Machine-learning estimates, not calculations

YAg(110) (Pm-3m) on top of K2PtS2(011) (Immm)
functional: surrogate r2SCAN+rVV10
remark: this method failed a lab check: work of separation
work of separation: 0.9 J/m²

TiTc(100) (Pm-3m) on top of Fe3Al(100) (Fm-3m)
functional: surrogate r2SCAN+rVV10
work of separation: 5.3 J/m²

AuSn(10-10) (P6_3/mmc) on top of Nb(100) (Im-3m)
functional: surrogate r2SCAN+rVV10
work of separation: 3.2 J/m²

Ta5N6(0001) (P6_3/mcm) on top of YCo5(0001) (P6/mmm)
functional: surrogate r2SCAN+rVV10
work of separation: 4.2 J/m²

TaNi2(110) (I4/mmm) on top of Yb(111) (Fm-3m)
functional: surrogate r2SCAN+rVV10
work of separation: 2.9 J/m²

TmTl(110) (Pm-3m) on top of Nb5Te4(110) (I4/m)
functional: surrogate r2SCAN+rVV10
work of separation: 1.3 J/m²

Sr2SnS4(100) (Ama2) on top of Sr3SiO(100) (Pnma)
functional: surrogate r2SCAN+rVV10
work of separation: 1.5 J/m²

LaGa2(0001) (P6/mmm) on top of TbHg(100) (Pm-3m)
functional: surrogate r2SCAN+rVV10
work of separation: 2.5 J/m²

Fd-3m MgCu2(111) on P63/mmc Ti3Al(0001)
functional: surrogate r2SCAN+rVV10
work of separation: 3.9 J/m²

P63/mmc Pt2Si3(10-10) on Im-3m V(100)
functional: surrogate r2SCAN+rVV10
work of separation: 4.2 J/m²

YCu5(11-21) (P6/mmm) on top of MgPd(110) (Pm-3m)
functional: surrogate r2SCAN+rVV10
work of separation: 2.5 J/m²

P63/mmc Ru(0001) on R-3m Y2C(0001)
functional: surrogate r2SCAN+rVV10
work of separation: 3.7 J/m²

P63/mmc Ti2GaN(0001) on Fm-3m Ar(110)
functional: surrogate r2SCAN+rVV10
remark: this method failed a lab check: work of separation
work of separation: 0.2 J/m²

I4/mcm Co2B(110) on R-3m Sr2NI(10-14)
functional: surrogate r2SCAN+rVV10
remark: this method failed a lab check: work of separation
work of separation: 1.4 J/m²

Ag(001) on MoN(10−11) (δ-MoN structure)
functional: surrogate r2SCAN+rVV10
remark: this method has passed no lab check, and failed one on pairs that react
work of separation: 2.1 J/m²

I4/m Ga2Te5(100) on P-62m CaAgP(10-10)
functional: surrogate r2SCAN+rVV10
work of separation: 1.1 J/m²

Gd2BiO2(001) (I4/mmm) on top of Ti2GaN(0001) (P6_3/mmc)
functional: surrogate r2SCAN+rVV10
work of separation: 3.2 J/m²

HoRh(110) (Pm-3m) on top of Dy(0001) (P6_3/mmc)
functional: surrogate r2SCAN+rVV10
work of separation: 2.4 J/m²

Cmcm ZrSi(001) on C2/c GdNbO4(110)
functional: surrogate r2SCAN+rVV10
remark: this method failed a lab check: work of separation
work of separation: 1.4 J/m²

Cu6Sn5(100) (C2/c) on top of VH2(110) (Fm-3m)
functional: surrogate r2SCAN+rVV10
work of separation: 1.8 J/m²

Ta5B6(010) (Cmmm) on top of ZrS(001) (P4/nmm)
functional: surrogate r2SCAN+rVV10
work of separation: 2.6 J/m²

TiN(100) (Fm-3m) on top of TbZn(100) (Pm-3m)
functional: surrogate r2SCAN+rVV10
work of separation: 2.1 J/m²

CoF2(100) (P4_2/mnm) on top of P(010) (Cmce)
functional: surrogate r2SCAN+rVV10
work of separation: 0.3 J/m²

LaZn(100) (Pm-3m) on top of NiSi(011) (Pnma)
functional: surrogate r2SCAN+rVV10
work of separation: 3 J/m²

Nb3Sn(100) (Pm-3n) on top of Cu(111) (Fm-3m)
functional: surrogate r2SCAN+rVV10
work of separation: 3.1 J/m²

MgPd(111) (Pm-3m) on top of Pd(110) (Fm-3m)
functional: surrogate r2SCAN+rVV10
work of separation: 3.8 J/m²

InSb(110) (F-43m) on top of RbDyO2(10-11) (R-3m)
functional: surrogate r2SCAN+rVV10
work of separation: 0.8 J/m²

I4/mcm Mo5Si3(110) on P6422 TaSi2(0001)
functional: surrogate r2SCAN+rVV10
work of separation: 4.4 J/m²

P21/m ZrTe3(001) on Fm-3m YP(100)
functional: surrogate r2SCAN+rVV10
work of separation: 0.7 J/m²

P2/c InTaO4(010) on Pbca HfO2(001)
functional: surrogate r2SCAN+rVV10
work of separation: 2.6 J/m²

Ba2PbO4(001) (I4/mmm) on top of CdTe(100) (F-43m)
functional: surrogate r2SCAN+rVV10
work of separation: 0.5 J/m²

Pnma GdScO3(001) on Immm Na2PtO2(001)
functional: surrogate r2SCAN+rVV10
work of separation: 1.1 J/m²